# A fitted model's guesses

Compound & Symmetry & System & Method & Remark & Result \\
\hline
tin selenide monolayer in contact with niobium diselenide & - & - & ML-r2SCAN+rVV10 with HSE06 band edges & this method failed a lab check & electron barrier height 1.55 eV \\
PdFe4S8 & C2/m & Pd and Fe on each other's sites, charge: 0 & ML-DFT (r2SCAN) & - & energy required to interchange two atoms on nearby lattice sites 0.39 eV \\
CrTiAsO$_{6}$ & No. 163 & - & ML-r2SCAN+U & - & incompressibility 218 GPa \\
Ni$_{7}$InAs$_{2}$ & No. 12 & - & ML-DFT (r2SCAN) & - & incompressibility 171 GPa \\
Pt3Au on amorphous SiO2 & - & - & ML-DFT (r2SCAN) & a learned potential made the glass; this method failed a lab check & effective work function 5.07 eV \\
YTh$_{2}$GeSi$_{4}$ (010) & No. 38 & - & ML-RPBE & - & nitrogen adsorption energy calculated with the RPBE functional -0.95 eV \\
LaNd$_{3}$Ni$_{4}$Sb$_{4}$ & No. 4 & - & ML-DFT (r2SCAN) & - & isotopically pure average lattice thermal conductivity at 300 K (r2SCAN, BTE) 1.67 W/mK \\
molybdenum diselenide monolayer in contact with magnesium(0001) & - & - & ML-r2SCAN+rVV10 & - & rigid work of separation 0.50 J/m2 \\
Hg2GaS4 & P21/m & - & ML-r2SCAN+rVV10 & - & intraband plasma frequency 2.22 eV \\
amorphous S92La5Mg3 oxynitride with 12% N & - & - & ML-DFT (r2SCAN) & a learned potential made the glass & formation energy -1.94 eV atom⁻¹ \\
a-Al–Sr–Si–O (24.3 at.% Al, 13.4 at.% Sr, 4.2 at.% Si and 58.2 at.% O) & - & - & ML-DFT (r2SCAN) & a learned potential made the glass & dielectric constant κ (static) 9.2 \\
In$_{0.1875}$Ga$_{0.8125}$Sb/indium phosphide heterostructure, strained to In$_{0.25}$Al$_{0.75}$Sb (001) & - & - & ML-HSE06 + spin-orbit coupling & this method failed a lab check & band offset VBM(first layer) − VBM(second layer) 0.68 eV \\
Ca$_{2}$ZnS$_{3}$ (013) & No. 62 & - & ML-DFT (r2SCAN) & - & IP 5.05 eV \\
Tl$_{3}$B$_{3}$S$_{10}$ & No. 2 & temperature: 300 & ML-r2SCAN+rVV10 & - & isotopically pure average lattice thermal conductivity at 300 K (r2SCAN, BTE) 0.49 W/mK \\
Mg2ZnCo6O12 & P1 & - & ML-r2SCAN, quasi-harmonic to first order & - & direction-averaged linear expansion coefficient α$_{L}$(300 K) computed with the r2SCAN functional 5.9 ppm/K \\
Zn4SeS3 & P-43m & Br on Se's site & ML-hybrid DFT (HSE06) & further charges may be stable & charge-state transition level (+/0) referenced to the VBM 3.00 eV \\